Neural-network predictions (not first-principles results).

Calculations on the (010) surface of IrOF2 (P21/c) (from the bulk band edges) with ML-HSE06 hybrid DFT yield an ionization energy of 8.32 eV.